{"compound": "SiSn2S6", "space_group": "P-31m, trigonal", "method": "ML-HSE06+D3", "estimated band gap Eg [eV]": 2.0}
{"compound": "Rb2Ti3ZnS5O3", "space_group": "Pm, monoclinic", "method": "ML-DFT (r2SCAN)", "incompressibility [GPa]": 38}
{"compound": "Y8GaAs3Se4", "space_group": "R-3m, rhombohedral", "method": "ML-r2SCAN+rVV10", "remark": "without LO-TO splitting", "highest Γ-point phonon frequency [cm^-1]": 228}
{"compound": "Ag(100)/Th3N4(0001)", "method": "ML-r2SCAN+rVV10 with HSE06 band edges", "remark": "this method failed a lab check", "electron barrier height [eV]": 0.8}
{"compound": "Bi2S6O21", "space_group": "P-1, triclinic", "system": "(001) face, from the bulk band edges", "method": "ML-r2SCAN+rVV10", "valence band maximum below the vacuum level [eV]": 9.3}
{"compound": "amorphous Si52Na30Al18 oxide", "method": "ML-r2SCAN+rVV10", "remark": "a learned potential made the glass", "formation energy [eV atom⁻¹]": -2.9}
{"compound": "K2Rb8Tl4Zn6O13", "space_group": "P4/nmm, tetragonal", "system": "(001) face, from the bulk band edges", "method": "ML-hybrid DFT (HSE06)", "valence band maximum below the vacuum level [eV]": 3.2}
{"compound": "Mg6Zn2Ni3SnO13", "space_group": "R32", "method": "ML-hybrid DFT (HSE06)", "estimated band gap Eg [eV]": 4.2}
{"compound": "SrAgAsO4", "space_group": "Cmcm", "system": "(010) surface", "method": "ML-RPBE", "energy of hydrogen adsorption with the revised Perdew–Burke–Ernzerhof (RPBE) functional [eV]": 0.4}
{"compound": "Mg2Be3Si5H10Se20", "space_group": "C2/c", "method": "ML-DFT (r2SCAN)", "lattice contribution to the thermal conductivity at room temperature (directional average, single isotope per element, r2SCAN + BTE) [W/m-K]": 1.1}
{"compound": "Na3TlSb4Te2S6", "space_group": "C2/c", "method": "ML-DFT (r2SCAN)", "high-frequency dielectric constant": 10}
{"compound": "Pb0.5Ba0.5SnO3/La0.5Y0.5Al0.25Lu0.75O3 heterojunction on Y0.5Bi0.5ScO3(001)", "method": "an ML model of a dielectric-dependent hybrid + spin-orbit coupling", "remark": "this method failed a lab check", "band offset CBM(La0.5Y0.5Al0.25Lu0.75O3) − CBM(Ba0.5Pb0.5SnO3) [eV]": 3.7}
{"compound": "Ni(111) on BaO-terminated BaZrO3(001) (cubic perovskite type)", "method": "ML-r2SCAN+rVV10 with HSE06 band edges", "electron barrier height [eV]": 1.8}
{"compound": "amorphous Ga21Ge20S45Se14", "method": "ML-r2SCAN+D3", "remark": "a learned potential made the glass", "formation energy [eV atom⁻¹]": -0.5}
{"compound": "amorphous Ge0.5Ga0.5", "method": "ML-r2SCAN+rVV10", "remark": "a learned potential made the glass", "formation energy [eV atom⁻¹]": 0.2}
{"compound": "Ta3B4 contact to Ge(110)", "method": "ML-r2SCAN with HSE06 band edges", "remark": "this method failed a lab check", "electron barrier height [eV]": 0.5}